Estimated by a model fitted to DFT

We ran ML-hybrid DFT (HSE06) on sulfur incorporated on the oxygen sublattice complexed with selenium incorporated on the oxygen sublattice (S$_{O}$–Se$_{O}$) in quartz-type germanium oxide (remark: shallow levels aren't counted) and found that its ε(3+/2+) − E$_{v}$ is 0.31 eV.